Estimates, from a fitted model

Each compound, then its ML-estimated volume per atom [Å³]
Dy2 Mo2 O13 Te2 [P-1] 13.9
Cu3 S3 Se1 V1 19.8
Br12 Te2 Zr1 35
Cs6Fe24CuS26Cl 21
H1 Ni3 O12 P3 Sr2 11.4
PrAgGe [P63/mmc] 22
Ba1 Ge1 Mg1 Se4 [Ama2] 29
H8AuC2O2BrN4 11.2
F4 P2 Te1 Zn1 19.4
BH12I3N2Cl2 15.7
Cs1 O5 S1 Tl3 21
Bi1 Li2 21
Ba2 O6 Sr1 W1 15.8
Br2 Fe1 H4 O2 13.8
Cs2 N1 O7 W2 18.6
As2 Fe3 H24 N8 O8 9.0
Hf2 O6 Ti1 11.4
Li2Si3Rh 14.1
Rb3MnO5 [I4/mcm] 18.9
Nd3 Ru1 Te7 28
V3B3C 8.6
H5 O8 Tb1 Te6 15.9
Cd4 Cs1 Ga5 Se12 27
BaNiCO3F2 12.1
As2 F13 H1 Mg1 12.7
Ca3Hg2P4H10O20 10.7
Cl5 La4 N2 24
In1 Li1 Lu4 S10 Sr2 22
K2TcAuO2F5 16.7
As14 Cs4 Zn1 33
As3 In1 Zn3 22
Yb2Si2SbP2 22